ML-r2SCAN+rVV10 with HSE06 band edges gives Pm3̄m SrTl(110) deposited on Fm3̄m SnTe(111) (remark: this method failed a lab check) a φBn of 0.10 eV.

ML-r2SCAN with HSE06 band edges gives U_{Ca} in potassium calcium uranium telluride K₃Ca₂UTe₆ in C2/m, monoclinic (in the growth environment that most promotes this defect) (remark: further charges may be stable) a defect formation energy with EF halfway between the VBM and CBM of -0.08 eV.